Crystal	Space group	System	Functional	Remark	Ionisation energy [eV]
(0001)-oriented AlS$_3$Si surface	No. 148	-	ML-r²SCAN+rVV10	-	6.54
(100)-oriented LaSeTeTl surface	No. 216	-	ML-r²SCAN+rVV10	-	4.56
(310)-oriented AgIn$_5$Se$_{10}$Tl$_4$ surface	No. 87	-	ML-r²SCAN+rVV10	-	5.32
(11$\bar{2}$)-oriented C$_5$H$_3$CdN$_5$O$_2$ surface	No. 14	-	ML-r²SCAN	-	6.52
Pr2NiO4	P42/ncm	(100) surface	ML-r²SCAN	4f levels left out	5.17
(101)-oriented AlNO$_6$Si$_2$Sr$_2$ surface	No. 113	-	ML-r²SCAN	-	4.95
Sr2OSe	P4/nmm	(001) surface	ML-r²SCAN+rVV10	-	4.35
(410)-oriented dicalcium stannate surface	No. 61	-	ML-r²SCAN	-	5.29
(10$\bar{1}$)-oriented Ba$_3$Ca$_4$Co$_8$Ge$_3$O$_{30}$Ru$_2$ surface	No. 12	-	ML-r²SCAN+U	-	5.03
(001)-oriented LiNaO$_5$Y$_2$ surface	No. 140	-	ML-r²SCAN	-	3.72
(0001)-oriented Li$_6$NpO$_6$ surface	No. 166	-	ML-r²SCAN	-	3.97
SrS2	P63/mmc	(0001) surface	ML-r²SCAN+rVV10	-	5.95